Within ML-DFT-HSE06, aluminum oxyhydroxide (R3m) is found to have an electronic permittivity of 2.70.

Within ML-DFT-r2SCAN, Na3US4 (Cmmm) is found to have an electronic permittivity of 5.01.

Within ML-DFT-r2SCAN, nickel nitrate (P-1) is found to have an electronic permittivity by r2SCAN of 2.93.

Within ML-DFT-HSE06, SnSc4S7 (Pmn21) is found to have an electronic permittivity of 7.85.

La23GdO32Cl8 (P4mm) was studied in ML-DFT-r2SCAN, where its electronic permittivity equals 3.91.

Within ML-DFT-r2SCAN, Sr2OTe (Cmcm) is found to have an electronic permittivity of 4.73.

Within ML-DFT-r2SCAN, Ca3Mg2As2S2 (C2/m) is found to have an electronic permittivity by r2SCAN of 6.18.

Tl2CS3 (R-3m) was studied in ML-r2SCAN and r2SCAN+rVV10, where its electronic permittivity equals 6.91.

SrZnAl2S5 (C2/m) was studied in ML-DFT-r2SCAN, where its electronic permittivity by r2SCAN equals 4.54.

Within ML-DFT-r2SCAN, Zn2PbSiAs4 (I-4) is found to have an electronic permittivity by r2SCAN of 15.8.

Within ML-r2SCAN+U+rVV10 and HSE06, FeAuF6 (P-1) is found to have an electronic permittivity of 2.94.

Within ML-DFT-r2SCAN, Zr2Ni2InSb (Pm) is found to have an electronic permittivity by r2SCAN of 20.8.